Al6 Au2 Rh12 Ti10 Zn3 in Immm
functional: ML-r²SCAN
bulk elastic modulus: 182 GPa

Al2 Cu2 Se3 Te1 in C2, hydrogen interstitial (H_i)
functional: ML-r2SCAN with HSE06 band edges
remark: further charges may be stable
donor level (0/1+) above E_v: 0.69 eV

S3 Se1 Zn4 in Pmn21, hydrogen interstitial (H_i)
functional: an ML model of the study of a defect (r2SCAN, against HSE06's band edges)
remark: further charges may be stable
formation energy of the defect with the Fermi level at mid-gap, under growth conditions that favour it: 2.10 eV

Hf5Ga3 in contact with BP(001)
functional: ML-r²SCAN
interface energy: 0.77 J/m^2

interface of InxAl1−xAs (x = 0.75) with AlxGa1−xSb (x = 0.1875), strained to GaAs (001)
functional: ML-HSE06 with spin–orbit coupling
remark: this method failed a lab check
conduction band offset of Al0.1875Ga0.8125Sb with respect to In0.75Al0.25As: 0.38 eV

As1 Be1 F1 O4 Ra1 in Cc
functional: ML-HSE06
estimated band gap E_g: 6.48 eV

cubic BaO(100) covered by monoclinic MoO2(010)
functional: ML-r2SCAN+rVV10 with HSE06 band edges
remark: this method failed a lab check
Schottky barrier height for electrons: 2.62 eV

R-3m Al4C3(0001) on P63/mmc YCuO2(11-20), fit 2
functional: ML-r2SCAN+rVV10 with HSE06 band edges
valence band offset of Al4C3 with respect to YCuO2: 1.21 eV

Li1 Ni1 O4 V1 in Pbam
functional: ML-GW (G0W0@r2SCAN)
estimated band gap E_g: 3.41 eV

Al0.07As0.18Sb0.18Te0.45Se0.12 glass
functional: an ML model of a learned potential
mass per unit volume: 5.37 g/cm³

C8H14As4O4Mo2Zn in C2/c
functional: ML-r2SCAN+rVV10
valence-band hole effective mass: 5.4 m_e

Mg1 O4 Ta2 in Pbcn
functional: ML-r2SCAN and HSE06
high-frequency relative permittivity: 6.73

Cd2 Se3 Te1 Zn2 in C2, chromium dopant on a tellurium site (CrTe)
functional: an ML model of the study of a defect (r2SCAN+rVV10, against HSE06's band edges)
remark: further charges may be stable
formation energy of the defect with the Fermi level at mid-gap, under growth conditions that favour it: 2.05 eV

Al1 Mg2 Sn5 in Cm, (010)-oriented surface
functional: ML-r2SCAN+rVV10
surface energy: 0.58 J/m^2

Pa1 Rb2 Sc2 Se6 in C2/m, (710)-oriented surface, from the bulk band edges
functional: ML-HSE06
IP: 4.24 eV

Hf1 Pd1 Y4 in F-43m
functional: ML-r²SCAN
bulk elastic modulus: 61 GPa

Ru3W on amorphous HfO2
functional: ML-r²SCAN
remark: a learned potential made the glass
unrelaxed work of adhesion: 2.15 J/m^2

Nb0.6Hf0.4O2.3 glass
functional: ML-r2SCAN+rVV10
remark: a learned potential made the glass
density (d): 6.03 g/cm³

In1 P1 Rh6 in C2/c, (31-2)-oriented surface
functional: ML-r²SCAN
surface energy: 1.72 J/m^2

Br4 Cl7 Li4 Rb3 in P-1
functional: ML-r2SCAN+rVV10
m_e*: 1.92 m_e

cubic YPtSb(110) covered by cubic Co(100), fit 3
functional: ML-r2SCAN+rVV10 with HSE06 band edges
remark: this method failed a lab check
Schottky barrier height for electrons: 0.66 eV

La0.47Zr0.36Sc0.17O1.68 glass
functional: ML-r²SCAN
remark: a learned potential made the glass
static dielectric constant: 24.3

NbN(001)–Zn(0001) interface
functional: ML-r2SCAN+rVV10
remark: this method failed a lab check
work of separation: 1.29 J/m^2

Cu4 P2 Zr3 in P-62m
functional: ML-r²SCAN
bulk elastic modulus: 158 GPa